Estimates from a network trained on simulations for materials that may not exist (not first-principles results).

[ML-r2SCAN+rVV10] KNaHBr₃ (space group Cmcm): electron effective mass m* = 0.4 m₀
[an ML model of a dielectric-dependent hybrid + spin-orbit coupling] interface of β-(In₀.₁₂₅Ga₀.₈₇₅)₂O₃ with β-Lu₂O₃ on a (010) β-Al₀.₅Ga₁.₅O₃ substrate (remark: this method failed a lab check): conduction band discontinuity ΔE_c (positive if higher in the second layer) = 2.1 eV
[ML-r2SCAN+rVV10 with HSE06 band edges] BaSe₂ (space group C2/c), nitrogen atom occupying a selenium lattice site (remark: further charges may be stable): acceptor ionization energy (−1/0) = 1.2 eV
[ML-r2SCAN+rVV10] cubic CdS (110) on an orthorhombic ScAlN₂ (110) [wurtzite (10-10)] substrate, coincidence cell 2 (remark: this method failed a lab check): work of separation = 1.1 J/m^2